Predictions of a model fitted to DFT for real and hypothetical materials:

* monolayer PbI$_2$/RuO$_2$(110) interface: ML-r2SCAN+rVV10 unrelaxed separation energy per unit area 0.3 J/m2
* (01-12) NbLiO$_3$ surface in #161: ML-r²SCAN γ$_{surf}$ 1.0 J/m2
* BiO(PO4) in P212121: ML-r²SCAN lattice contribution to the thermal conductivity at 300 K (directional average, single isotope per element, r2SCAN + BTE) 3 W/mK
* MgIr2O4 in Pnma: ML-HSE06 predicted bandgap 2.8 eV
* amorphous Mg40Y33As27 oxide: ML-r²SCAN (remark: a learned potential made the glass) formation energy per atom -2.9 eV per atom
* Hf–Mg–Sr–O–N glass (20 at.% Hf, 17.2 at.% Mg, 3.7 at.% Sr, 55.6 at.% O and 3.5 at.% N): ML-r2SCAN+rVV10 (remark: a learned potential made the glass) modulus of elasticity 128 GPa
* CaPd6As4 in P-6m2, (11-22) surface: ML-r²SCAN work function φ 4.4 eV
* CdSbS$_2$Cl in #62, Nb atom occupying a Sb lattice site: ML-r2SCAN with HSE06 band edges (remark: further charges may be stable) trap level E$_t$ − E$_v$ (1-/0) 1.9 eV